ML-r²SCAN+rVV10 gives B20H28N2O4 (space group P-1) an electron effective mass m* of 6.5 m_0.
ML-r²SCAN with HSE06 band edges predicts that ScZn in contact with AlSb(110) (remark: this method failed a lab check) has an n-type Schottky barrier height of 0.73 eV.
ML-r²SCAN+rVV10 predicts that AuScO2 (space group P63/mmc) has a formation energy from the elements of -2.47 eV/atom.
ML-r2SCAN predicts that a Mn3FeIr4(100) slab (space group Pmmm) has an E_vac − E_F of 4.62 eV.
ML-r²SCAN+U predicts that CuZnO2 (space group P42/mmc) has a G of 35.4 GPa.
ML-r2SCAN gives LaMgNiZn2 (space group Imm2) an incompressibility of 70 GPa.
ML-DD-RSH-CAM predicts that Se_{P} in CsCaP (space group P4/nmm) (remark: further charges may be stable) has an acceptor ionization energy (0/−1) of 2.93 eV.
ML-r2SCAN gives a HoO2(001) slab (space group I41/a) (remark: 4f levels left out) an E_vac − E_VBM of 6.06 eV.